Surrogate-model predictions

- cubic Mo (100)/tetragonal MgTa2O6 (100): surrogate r2SCAN+rVV10 (remark: this method failed a lab check: work of separation) work of separation (WoS) 2.04 J/m²
- KBr (001)/CuPd (110) interface: surrogate r2SCAN+rVV10 (remark: this method failed a lab check: a work of adhesion's change between two substrates) interfacial cleavage energy 0.58 J/m²
- cubic FeRh (100)/rhombohedral RbLuS2 (10-14): surrogate r2SCAN+rVV10 (remark: this method failed a lab check: work of separation) work of separation (WoS) 1.46 J/m²
- P-3m1 SrZn2As2(10-11) on Pnma LaAsTe(001): surrogate r2SCAN+rVV10 work of separation (WoS) 0.84 J/m²
- hexagonal BeO (0001)B/orthorhombic BaI2 (001): surrogate r2SCAN+rVV10 work of separation (WoS) 0.77 J/m²
- tetragonal Co2B (101)/rhombohedral RbTmO2 (0001): surrogate r2SCAN+rVV10 (remark: this method failed a lab check: work of separation) work of separation (WoS) 0.45 J/m²
- cubic ScNi2 (110)/hexagonal Os (0001): surrogate r2SCAN+rVV10 work of separation (WoS) 4.91 J/m²
- hexagonal Co (0001)/cubic NdMg2 (111): surrogate r2SCAN+rVV10 work of separation (WoS) 3.02 J/m²